Values estimated by a neural network (not simulated directly).

crystal; space group; method; result
BaPt2ZnAl; I-4m2; ML-r²SCAN; plasma frequency 5.1 eV
Ge4Fe2Ga3; #164; ML-r²SCAN; plasma frequency 3.2 eV
Ba2CaRh; #71; ML-r²SCAN+rVV10; plasma frequency 2.5 eV
BaMgAu2Al2; P-3m1; ML-r²SCAN; plasma frequency 5.0 eV
Mo2RuB2; #127; ML-r²SCAN; plasma frequency 4.4 eV
Nb3AlB4; Pmmm; ML-r²SCAN; plasma frequency 4.2 eV
Rh5AgSn2; #14; ML-r²SCAN; plasma frequency 2.7 eV
Fe6Ni11Pd2; #164; ML-r²SCAN, from the Fermi surface; mean plasma frequency 5.8 eV
Zn2NiSn2Au2; #31; ML-r²SCAN; plasma frequency 5.9 eV
Rh8GeSb2; Immm; ML-r²SCAN; plasma frequency 2.9 eV
Ba2GaAu8; #2; ML-r²SCAN; plasma frequency 3.6 eV
CeHo3Pa24; #59; ML-r²SCAN; plasma frequency 3.5 eV